Output of a DFT surrogate for possibly hypothetical materials (not calculations).

According to ML-r2SCAN+U+rVV10 and HSE06, tetragonal IH4V3O7 (space group No. 83) has an ε_s of 10.
At the ML-r²SCAN level, Sr2Bi2CaTi3O12 (space group Cm) shows an ε_s of 71.
At the ML-r²SCAN level, monoclinic CsBaPSe4 (space group No. 11) shows an ε_s of 9.
At the ML-r²SCAN level, BeNb2O6 (space group C2/m) shows an ε_s of 19.
According to ML-r²SCAN, Gd8Nb7O28(PO4) (space group C2) has an ε_s of 18.
At the ML-r²SCAN level, Ba7Al16Zn7O38 (space group C2) shows an ε_s of 10.
At the ML-r2SCAN and HSE06 level, monoclinic Sr3Li2Ca3Sb2O12 (space group No. 15) shows an ε_s of 16.
At the ML-r2SCAN and r2SCAN+rVV10 level, rhombohedral CdGaAsSe (space group No. 160) shows an ε_s of 12.
According to ML-r²SCAN, NaZnHTa2O7 (space group P-1) has an ε_s of 18.
According to ML-r2SCAN and r2SCAN+rVV10, monoclinic Ag2Sc2TeSe3 (space group No. 5) has an ε_s of 12.
According to ML-r2SCAN0, Be3SiNi2P2O12 (space group I4/mmm) has an ε_s of 7.
At the ML-r2SCAN and r2SCAN+rVV10 level, hexagonal InS (indium monosulfide) (space group No. 187) shows an ε_s of 9.
At the ML-r2SCAN+U and HSE06 level, triclinic Ba4CdPb6OF22 (space group No. 1) shows an ε_s of 19.
At the ML-r2SCAN+rVV10 level, monoclinic Ga4As4H4IBr3 (space group No. 6) shows an ε_s of 9.
According to ML-r2SCAN and r2SCAN+rVV10, monoclinic Sn2PoSe6 (space group No. 12) has an ε_s of 28.
According to ML-r2SCAN and HSE06, monoclinic Ca3CuMoO6 (space group No. 15) has an ε_s of 16.
At the ML-r2SCAN+U and HSE06 level, monoclinic LiTiV2O7 (space group No. 4) shows an ε_s of 17.
At the ML-r²SCAN level, YWN3 (space group R3c) shows an ε_s of 62.
According to ML-r²SCAN, rhombohedral YAl2GaO6 (space group No. 161) has an ε_s of 15.
At the ML-r2SCAN and HSE06 level, triclinic Gd3Sc13O24 (space group No. 1) shows an ε_s of 17.
At the ML-r²SCAN level, orthorhombic AlSiAs3 (space group No. 62) shows an ε_s of 18.
At the ML-r2SCAN and r2SCAN+rVV10 level, triclinic C18H14ClP (space group No. 2) shows an ε_s of 3.7.
At the ML-r2SCAN and r2SCAN+rVV10 level, tetragonal CaGeAs2 (space group No. 122) shows an ε_s of 18.
At the ML-r²SCAN level, orthorhombic SrHAsO4·H2O (space group No. 61) shows an ε_s of 7.